Approximate values from a learned model for real and hypothetical materials

crystal  method  areal energy density of the interface [J/m^2]
LaPt₅ on ZnO(0001)  ML-r2SCAN  0.04
ZrTe₃ on InP(001)  ML-r2SCAN  0.38
AuSn on O-terminated diamond(001)  ML-r2SCAN  -1.43
Tl on GaSb(110)  ML-r2SCAN  0.47
Cr3Ge on InGaAs2(001)  ML-r2SCAN  1.66
Sc₅Si₃ on AlN(101̄0)  ML-r2SCAN  1.51
Tm on AlN(000-1)  ML-r2SCAN  0.18
ErSb on 6H-SiC(0001)  ML-r2SCAN  1.76
Ta₂C on AlP(001)  ML-r2SCAN  1.21
TiC on CdS(0001)  ML-r2SCAN  -0.37
ErBi on CdZnTe₂(001)  ML-r2SCAN  -0.28
BaSi on Ga₂AsSb(001)  ML-r2SCAN  -0.66
Ti₄P₃ on ZnO(101̄0)  ML-r2SCAN  -0.73
Mo₃Ga on GaP(001)  ML-r2SCAN  1.22
VPd₂ on O-terminated diamond(111)  ML-r2SCAN  -4.19
FeB4 on SiGe(110)  ML-r2SCAN  1.43
TiN on Cd2SeTe(110)  ML-r2SCAN  1.56
ScCo on O-terminated diamond(111)  ML-r2SCAN  -6.30
Hf₅Ge₃ on α-Ga₂O₃(0001)  ML-r2SCAN  -3.57
EuSi₂ on Si(110), with interfacial Te  ML-r2SCAN  0.95
PtSb on GaAs(001)  ML-r2SCAN  0.68
RuB₂ on CdSe(101̄0)  ML-r2SCAN  1.60
NiAs on AlGaN₂(0001)  ML-r2SCAN  1.51
VIr on Ge(111)  ML-r2SCAN  0.90
Gd₃Si₅ on CdTe(110)  ML-r2SCAN  -0.07
Cu₂As on SiGe(110)  ML-r2SCAN  0.48
NbRh3 on AlN(000-1)  ML-r2SCAN  2.30
NbCr₂ on Cd₂SeTe(110)  ML-r2SCAN  0.88
La₃In on InGaP₂(110)  ML-r2SCAN  -2.21
ZrIr₂ on Ge(001)  ML-r2SCAN  0.69
VB on ZnS(001)  ML-r2SCAN  1.99
FeB₄ on CdTe(001)  ML-r2SCAN  1.86